Output of a DFT surrogate for possibly hypothetical materials.

ML-r2SCAN run on monoclinic LiAc2TaO6 (space group P21/c, no. 14) finished: κ_min = 0.93 W/m·K
ML-r²SCAN + SOC run on monoclinic C28H26Br2O4Ti (space group C2, no. 5) finished: magnitude of the valence-band spin splitting = 1.05 meV
ML-r²SCAN+U run on rhombohedral NiBi3Fe3TiO12 (space group R3, no. 146) finished: hole effective mass mh* in the (001) plane = 3.8 m0
ML-revTPSS run on hexagonal YGeCu4 (space group P6/mmm, no. 191) finished: N(EF) = 0.381 per eV per atom
ML-r2SCAN run on tetragonal As6CoNi (space group P4/mmm, no. 123) finished: rms band velocity at the Fermi level = 4.19 ×10⁵ m/s
ML-HSE06 run on monoclinic FeKBr4 (space group C2/m, no. 12) finished: predicted smallest direct gap = 2.66 eV
ML-r2SCAN run on cubic K2O (potassium monoxide) (space group Fm-3m, no. 225), T/K = 300 finished: thermal-conductivity-weighted median phonon group velocity = 2.73 km s⁻¹
ML-r²SCAN+U run on Tl5Ce2F12 (space group C2/m) finished: μ_0M_s = 0.034 T